| Compound | Space group | Case | Theory | Remark | Result |
|---|---|---|---|---|---|
| CH3Cl3Te | P21/c | - | ML-r²SCAN+rVV10 | - | splitting between the lowest and second-lowest conduction bands 0.01 eV |
| MgCuTiO4 | P4122 | - | ML-HSE | - | net spin moment 0.000 μB per atom |
| Mo-terminated MoC(0001)–Pd(001) interface | - | - | ML-r²SCAN+rVV10 | this method failed a lab check | contact angle 0 degrees |
| Li5Mn7O16 | #146 | evaluated at temperature T = 300 K | ML-r²SCAN+U | - | median heat-carrier lifetime 15.0 ps |
| Ca3Sc2UN6 | #12 | - | ML-r²SCAN shifted to the HSE06 gap | - | long-wavelength birefringence 0.138 |
| CaPd2Zn | I4/mmm | - | ML-r²SCAN | - | volume 17.3 Å3/atom |
| Ni2Ga3/6H-SiC(000-1) | - | - | ML-r²SCAN with HSE06 band edges | this method failed a lab check | Schottky barrier to the valence band 1.55 eV |
| Hf7Zn14Cu2PbO32 | #13 | - | ML-r²SCAN | - | magnetic energy difference ΔE = E_other − EFM (lowest-energy other order) -3 meV per magnetic atom |
| Cu2Sc5(PO4)6 | #2 | - | ML-r²SCAN+U shifted to the HSE06 gap | - | lowest photon energy with direct absorption coefficient α_dir ≥ 1 μm⁻¹ 3.02 eV |
| Y2NiSiO6 | #2 | - | ML-r²SCAN+U | - | me* (DOS) 10.7 m_e |
| GaSc2N3 | Cm | - | ML-r²SCAN | - | absolute value of the hydrostatic piezoelectric modulus dh 5.18 pC/N |
| Hf6GaP2 | #189 | - | ML-r²SCAN | - | atomisation energy per atom 6.19 eV/atom |
| CrCo4Te6Pd | #164 | - | ML-r²SCAN | - | transport spin polarization Pt 35 % |
| Fe3CoSb4 | #10 | - | ML-r²SCAN | - | magnitude of the spin polarization at the Fermi level 0.3 % |
| Li2Al4Ge7Te7O14 | #186 | - | ML-r²SCAN+rVV10 | - | lattice vibrational free energy at 200 K 47.1 meV/atom |
| CsLiPbS2 | #12 | - | ML-r²SCAN+rVV10 | - | electron effective mass along [001] 0.58 m_e |
| FeSr2Te2F2 | P-4m2 | - | ML-r²SCAN | - | atomisation energy per atom 4.48 eV/atom |
| Ca2P2O7 | Cmcm | - | ML-r²SCAN | - | hole mass parallel to the c-axis 3.9 m_e |
| GeSb4S7 | #11 | Al at the Ge position, in the growth limit that most favours this defect | ML-r²SCAN+rVV10 with HSE06 band edges | further charges may be stable | energy of formation for net charge 0 with the electron chemical potential at the VBM 1.39 eV |
| YPd4As2 | P42/mnm | - | ML-r²SCAN | - | DOS(EF) 0.536 per eV per atom |
| InxGa1−xP (x = 0.4375)/In0.0625Al0.625Ga0.3125As heterojunction on GaAs(110) | - | - | ML-HSE06 + spin-orbit coupling | - | estimated band gap Eg of In0.0625Al0.625Ga0.3125As 1.88 eV |
| ZnInPS | #160 | - | ML-r²SCAN+rVV10 | - | estimated smallest direct band-gap energy Eg,dir 1.31 eV |
| Ba5Cr2O8 | #5 | - | ML-r²SCAN | - | electron-polaron binding energy Eb 212 meV |
| Y2Pd9Al | P4/mmm | - | ML-r²SCAN | - | elastic modulus c66 72.0 GPa |